Machine-learning estimates for known or invented materials (not simulated directly):

Calculations on Zr4RhSi4 [C2/m] with ML-r2SCAN yield an interband ε2 (5 eV) of 10.9.
Calculations on Ca5Pd4Li [P4/mmm] with ML-r2SCAN yield an interband ε2 (5 eV) of 3.45.